Estimated by a model fitted to DFT

- P6222 NbSi2(10-11) on Imm2 SrSi6N8(010): ML-estimated r²SCAN+rVV10 (remark: this method failed a lab check: work of separation) work of separation 2.25 J/m²
- hexagonal NbB2 (11-20) on a cubic Ag (100) substrate: ML-estimated r²SCAN+rVV10 work of separation 2.51 J/m²
- Co (0001) on top of MoN (10−10): ML-estimated r²SCAN+rVV10 (remark: this method has passed no lab check, and failed one on pairs that react) work of separation 3.08 J/m²
- trigonal Ti2O (01-11) on a cubic Ir (111) substrate: ML-estimated r²SCAN+rVV10 work of separation 5.38 J/m²
- cubic RhSi (100) on an orthorhombic OsSb2 (101) substrate: ML-estimated r²SCAN+rVV10 (remark: this method failed a lab check: work of separation) work of separation 2.35 J/m²
- hexagonal Y5Si3 (10-10) on a rhombohedral Ni3Se2 (10-11) substrate: ML-estimated r²SCAN+rVV10 work of separation 2.42 J/m²
- hexagonal ZnO (10-10) on a rhombohedral SrZrN2 (10-14) substrate: ML-estimated r²SCAN+rVV10 work of separation 1.41 J/m²
- Zr (0001) on top of ScN (001): ML-estimated r²SCAN+rVV10 (remark: this method failed its lab check) work of separation 2.27 J/m²
- rhombohedral PtCoO2 (01-12) on a hexagonal AlN (10-10) substrate: ML-estimated r²SCAN+rVV10 (remark: this method failed a lab check: work of separation) work of separation 1.91 J/m²
- monoclinic Ir4Si5 (001) on a hexagonal ZrTe (10-10) substrate: ML-estimated r²SCAN+rVV10 work of separation 0.94 J/m²
- cubic Lu2O3 (110) on a cubic Na2Te (110) substrate: ML-estimated r²SCAN+rVV10 work of separation 0.87 J/m²
- cubic Si (100) on a rhombohedral LaAlO3 (01-12) substrate: ML-estimated r²SCAN+rVV10 work of separation 2.5 J/m²
- Pmmn CuTe(001) on P6/mmm AlB2(0001): ML-estimated r²SCAN+rVV10 work of separation 0.36 J/m²
- V (110) on top of PtCoO2 (01−12): ML-estimated r²SCAN+rVV10 (remark: this method has passed no lab check, and failed one on pairs that react) work of separation 4.57 J/m²
- cubic Pd3Sn (100) on a monoclinic Sr2Ru3O10 (10-1) substrate: ML-estimated r²SCAN+rVV10 work of separation 1.96 J/m²
- cubic PaIr3 (100) on a TiO2 (100) (P42/mnm) substrate: ML-estimated r²SCAN+rVV10 (remark: this method failed a lab check: work of separation) work of separation 1.85 J/m²